Surrogate-model predictions for materials that may not exist.

When O₃PtZn₂ (P4/mmm) is calculated with ML-r²SCAN, the bulk modulus is 180 GPa.
We ran ML-r²SCAN on NbHf₅Si₄ (P4/m) and found that its bulk modulus is 161 GPa.
When B₃VP₄O₁₆ (P3) is calculated with ML-r2SCAN+U, the bulk modulus is 64 GPa.
When NdIr4B4 (I41/acd) is calculated with ML-r²SCAN, the bulk modulus is 258 GPa.
When FeNaP (P4/nmm) is calculated with ML-GGA-PBEsol, the bulk modulus is 60 GPa.
We ran ML-GGA-PBEsol on MoLuC (I4/mcm) and found that its bulk modulus is 168 GPa.
When GaV₄PN₂ (P-6m2) is calculated with ML-GGA-PBEsol, the bulk modulus is 217 GPa.
When YSr₂O₄ (P1) is calculated with ML-r²SCAN, the bulk modulus is 94 GPa.
We ran ML-r²SCAN on W₂Rh₁₅Ir₈Ni₇Al₂₈ (P3m1) and found that its bulk modulus is 216 GPa.
We ran ML-r2SCAN+U on Ca₂Sr₂P₂O (I4/mmm) and found that its bulk modulus is 60 GPa.
When VTa₂N₅ (P-1) is calculated with ML-r²SCAN, the bulk modulus is 208 GPa.
We ran ML-r²SCAN on FeY2Ge4O12 (Fmmm) and found that its bulk modulus is 149 GPa.
When Pu₂Hf₄B₃Rh₁₈ (I4/m) is calculated with ML-GGA-PBEsol, the bulk modulus is 235 GPa.
We ran ML-r²SCAN on AuCoMn₂ (P4/mmm) and found that its bulk modulus is 139 GPa.
We ran ML-r²SCAN on RbBaBi (P4/nmm) and found that its bulk modulus is 14.5 GPa.
When Mg₇Ba₃Ge₄ (C2/m) is calculated with ML-r²SCAN, the bulk modulus is 39.7 GPa.
We ran ML-r²SCAN on CaSiAl₄ (Cmcm) and found that its bulk modulus is 68 GPa.
When Ag₃NiAlTa₂Hf₂ (P4mm) is calculated with ML-r²SCAN, the bulk modulus is 143 GPa.
When RhAs₂O₃ (I4/mmm) is calculated with ML-r2SCAN+U, the bulk modulus is 69 GPa.
When NiInTmN₂O (P3m1) is calculated with ML-r²SCAN, the bulk modulus is 159 GPa.
When NiCeGe (P4/nmm) is calculated with ML-GGA-PBEsol, the bulk modulus is 84 GPa.
When Bi₂RhY₆ (Imm2) is calculated with ML-r2SCAN+rVV10, the bulk modulus is 61 GPa.
When Ir₈Ni₃CuLa₂₀ (C2/m) is calculated with ML-r²SCAN, the bulk modulus is 40.8 GPa.
We ran ML-r²SCAN on Ga₃ZnCu₂PdRh (P4/nmm) and found that its bulk modulus is 151 GPa.